Estimated by a model fitted to DFT

Pt(111) (Fm-3m) grown on Al2O3(100) (C2/m) by ML-predicted r2SCAN+rVV10 (remark: this method failed a lab check: work of separation) -> work of separation (WoS) 0.73 J/m^2
Tc(10-11) (P63/mmc) grown on ZrO2(001) (P42/nmc) by ML-predicted r2SCAN+rVV10 (remark: this method failed a lab check: work of separation) -> work of separation (WoS) 1.87 J/m^2
P4/mcc TaTe4(100) on I-42d CuAlSe2(110) by ML-predicted r2SCAN+rVV10 (remark: this method failed a lab check: work of separation) -> work of separation (WoS) 0.28 J/m^2
P63/mmc Nb2GaC(0001) on Pm-3m Ti3InN(111) by ML-predicted r2SCAN+rVV10 -> work of separation (WoS) 4.11 J/m^2
I4/mcm Co2B(101) on P63/mmc Pr(0001) by ML-predicted r2SCAN+rVV10 -> work of separation (WoS) 3.42 J/m^2
Ir3Si4(100) (Pnma) grown on Ta(110) (Im-3m) by ML-predicted r2SCAN+rVV10 -> work of separation (WoS) 4.28 J/m^2
Sn(101) (I41/amd) grown on VTc(110) (Pm-3m) by ML-predicted r2SCAN+rVV10 -> work of separation (WoS) 3.13 J/m^2
Fm-3m KH(100) on Pnma NdRhO3(001) by ML-predicted r2SCAN+rVV10 -> work of separation (WoS) 1.12 J/m^2
CaGe2O5(100) (P-1) grown on WO3(001) (P4/nmm) by ML-predicted r2SCAN+rVV10 -> work of separation (WoS) 0.71 J/m^2
GaAs(100) (F-43m) grown on PdSe2(001) (Pbca) by ML-predicted r2SCAN+rVV10 -> work of separation (WoS) 0.57 J/m^2
Cmcm ScGe(010) on Fm-3m Co2MnSi(211) by ML-predicted r2SCAN+rVV10 -> work of separation (WoS) 3.19 J/m^2
InGaO3(0001) (P63/mmc) grown on C(111) (Fd-3m) by ML-predicted r2SCAN+rVV10 -> work of separation (WoS) 2.9 J/m^2
Au(111) (Fm-3m) grown on Sr2SnS4(100) (Ama2) by ML-predicted r2SCAN+rVV10 (remark: this method failed a lab check: work of separation) -> work of separation (WoS) 0.59 J/m^2
Zr2Ni(110) (I4/mcm) grown on BaPd(010) (Cmcm) by ML-predicted r2SCAN+rVV10 -> work of separation (WoS) 1.67 J/m^2
Pb(001) on Li2O(110) (antifluorite structure) by ML-predicted r2SCAN+rVV10 (remark: this method failed a lab check: a work of adhesion's change between two substrates) -> interfacial cleavage energy 0.46 J/m^2
Fd-3m YIr2(110) on Pm-3m LaAlO3(110) by ML-predicted r2SCAN+rVV10 (remark: this method failed a lab check: work of separation) -> work of separation (WoS) 1.74 J/m^2